# Machine-learning estimates for known or invented materials

With ML-DFT (r2SCAN), we obtain for Ba2Hf4V2Mo2O21 (I4/m) a mean electron effective mass of 5 electron masses.

With ML-r²SCAN+rVV10 with HSE06 band edges, we obtain for Mg on In's site in InCeTe3 (Cc) (remark: further charges may be stable) a transition level above valence band (0/-1) of 0.3 eV.

Calculations on Ni(001) on ZrO2-ended BaZrO3(001) (cubic perovskite structure) with ML-r²SCAN+rVV10 with HSE06 band edges yield an electron barrier of 1.7 eV.

Calculations on Lu3Si (P42/n) with ML-DFT (PBEsol) yield a resistivity at 300 K of 182 μΩ cm.

Calculations on Hf4SnAl (P4/mcc) with ML-DFT (r2SCAN) yield a plasma frequency of 3.3 eV.

Calculations on Sb on Sn's site in Zn2Sn2AsP3 (C2) with ML-hybrid DFT (HSE06) (remark: further charges may be stable) yield a transition level above valence band (0/-1) of 1.5 eV.

With ML-DFT (r2SCAN), we obtain for a-Bi-Nb-Si-O (cation ratio Bi:Nb:Si = 71:23:6) (remark: a learned potential made the glass) a static dielectric constant of 28.

With an ML model of the study of a defect (r²SCAN+rVV10, against HSE06's band edges), we obtain for the Na(i) defect in FrCsCaYBr7 (P-1) (remark: further charges may be stable) a defect's formation energy in mid-gap, under the growth that favours it of -0.7 eV.

Calculations on the AlGaSb (Al fraction 0.8125)–InAsP (P fraction 0.625) heterointerface grown on InAs(110) with ML-HSE06 with spin–orbit coupling (remark: this method failed a lab check) yield an electron barrier from the first layer into the second of -1.1 eV.

Calculations on the P(Si) defect in Cu2HgSiSe4 (Pmn21) with ML-r²SCAN with HSE06 band edges (remark: further charges may be stable) yield a transition level above valence band (0/-1) of 1.1 eV.

Calculations on TlNiIO6 (P-31c) with ML-r²SCAN+U yield an estimated band gap of 0.5 eV.

Calculations on 1L-WSSe (S side down)/Ru(10-11) with ML-r²SCAN+rVV10 with HSE06 band edges (remark: this method failed a lab check) yield an electron barrier of 0.7 eV.